Compound; Space group; System; Theory; Result
trigonal Cr4Mo3AlTe16; P3m1, #156; -; ML-revTPSS; enthalpy of formation -0.17 eV per atom
orthorhombic K2Na3PuFe2Br15; Pmm2, #25; T = 300 K; ML-r2SCAN+U+rVV10; phonon thermal conductivity of the isotopically pure crystal 0.36 W/m·K